Surrogate-model predictions

formula, theory, remark, result
LaMg(110) (Pm-3m)/NdPt2(110) (Fd-3m) stack, estimated r²SCAN+rVV10, -, work of separation per unit area 2.93 J/m2
Pnma IrSi(010) on P63/mmc Ti3AlC2(0001), estimated r²SCAN+rVV10, -, work of separation per unit area 5.18 J/m2
Fe(100) (Im-3m)/RbHoO2(0001) (R-3m) stack, estimated r²SCAN+rVV10, this method failed a lab check: work of separation, work of separation per unit area 0.2 J/m2
BaF2(110) (Fm-3m)/KPrS2(10-14) (R-3m) stack, estimated r²SCAN+rVV10, -, work of separation per unit area 0.63 J/m2
ZrIr3(110) (Pm-3m)/VNi3(001) (I4/mmm) stack, estimated r²SCAN+rVV10, -, work of separation per unit area 5.54 J/m2
Cu3Al(001) (Pmmn)/Cu2ZnGeS4(001) (I-42m) stack, estimated r²SCAN+rVV10, this method failed a lab check: work of separation, work of separation per unit area 1.12 J/m2
Ni(111)/TiAl-terminated Ti3AlN(001) (antiperovskite type) stack, estimated r²SCAN+rVV10, "this method has passed no lab check, and failed one on pairs that react", interface separation energy 4.18 J/m2
ZrSi2(021) (Cmcm)/VB(010) (Cmcm) stack, estimated r²SCAN+rVV10, -, work of separation per unit area 4.31 J/m2